Estimated by a model fitted to DFT

| crystal | functional | remark | W_sep [J/m2] |
|---|---|---|---|
| P-6m2 WC(10-10) on P-3m1 CaMg2Sb2(10-11) | ML-r2SCAN+rVV10 | this method failed a lab check: work of separation | 1.2 |
| F-43m InAs(110) on P63/mmc GaS(0001) | ML-r2SCAN+rVV10 | - | 0.2 |
| Zr₂InN (0001)/Ca (100) interface | ML-r2SCAN+rVV10 | - | 1.8 |
| Ti(0001) on TaB(101) (CrB structure) | ML-r2SCAN+rVV10 | this method has passed no lab check, and failed one on pairs that react | 4.9 |
| Pnma BaCu2S2(100) on P4/nmm LaOF(101) | ML-r2SCAN+rVV10 | - | 0.9 |
| Mo₅Si₃ (110)/TiNiSn (110) interface | ML-r2SCAN+rVV10 | this method failed a lab check: work of separation | 3.7 |
| RuP₂ (010)/CuInSe₂ (101) interface | ML-r2SCAN+rVV10 | - | 0.9 |
| Pnma NdRhO3(100) on F-43m ZnS(100) | ML-r2SCAN+rVV10 | - | 1.6 |
| Ba₂CaWO₆ (110)/BaZrO₃ (100) interface | ML-r2SCAN+rVV10 | - | 2.7 |
| Nb₅Se₄ (110)/Li (110) interface | ML-r2SCAN+rVV10 | - | 1.3 |
| P4/nmm LaOF(100) on Pnma CaZrO3(001) | ML-r2SCAN+rVV10 | - | 1.3 |
| Ni₃Si (110)/YNi₂ (110) interface | ML-r2SCAN+rVV10 | - | 4.9 |
| Nb₄O₅ (101)/hexagonal CdS (101̄0) interface | ML-r2SCAN+rVV10 | this method failed a lab check: work of separation | 1.5 |
| Fm-3m Th(100) on P4/mmm TiAl(101) | ML-r2SCAN+rVV10 | - | 2.7 |
| I4/mmm HfH2(101) on F-43m ZnTe(110) | ML-r2SCAN+rVV10 | this method failed a lab check: work of separation | 0.9 |
| CaO₂H₂ (0001)/PbS (100) interface | ML-r2SCAN+rVV10 | - | 0.3 |
| SrMg (110)/NbP (103) interface | ML-r2SCAN+rVV10 | - | 2.1 |
| C2/m Sr2Ru3O10(100) on Pm-3m LaMg(111) | ML-r2SCAN+rVV10 | - | 4.2 |
| TbHg (110)/W₂C (010) interface | ML-r2SCAN+rVV10 | - | 3.6 |
| VSi₂ (0001) (C40 type) with a Sc (0001) overlayer | ML-r2SCAN+rVV10 | this method has passed no lab check, and failed one on pairs that react | 3.5 |
| CoSi₂ (110)/hexagonal Co (0001) interface | ML-r2SCAN+rVV10 | - | 4.4 |
| YB₄ (100)/ZrGeTe₄ (010) interface | ML-r2SCAN+rVV10 | this method failed a lab check: work of separation | 1.3 |
| BAs (110)/ZnCr₂O₄ (110) interface | ML-r2SCAN+rVV10 | - | 2 |
| Imm2 Cu2SnTe3(010) on Fm-3m Au(111) | ML-r2SCAN+rVV10 | - | 1 |
| FeAl₃Si₂ (001)/Ca₄Al₆O₁₃ (100) interface | ML-r2SCAN+rVV10 | this method failed a lab check: work of separation | 1.4 |
| Fm-3m Rh(111) on Fm-3m Pt(110) | ML-r2SCAN+rVV10 | - | 4.2 |
| NbB (001)/Sc₂O₂S (0001) interface | ML-r2SCAN+rVV10 | this method failed a lab check: work of separation | 1.8 |
| LaMg (100)/AlGaAs₂ (100) [zincblende (110)] interface | ML-r2SCAN+rVV10 | this method failed a lab check: work of separation | 2 |
| Zr₅Ge₃ (101̄0)/TlBr (110) interface | ML-r2SCAN+rVV10 | this method failed a lab check: work of separation | 1.6 |
| NbSb₂ (201̄)/CaMg₂As₂ (0001) interface | ML-r2SCAN+rVV10 | this method failed a lab check: work of separation | 0.8 |
| Mo₃Si (111)/PtIn₂ (111) interface | ML-r2SCAN+rVV10 | - | 2.7 |
| Bi₂Ir₂O₇ (100)/ZrSiS (001) interface | ML-r2SCAN+rVV10 | - | 0.9 |